{"compound": "Ca2Au3Al4Ga2", "space_group": "Cmmm", "method": "ML-r2SCAN meta-GGA", "shear modulus [GPa]": 36.5}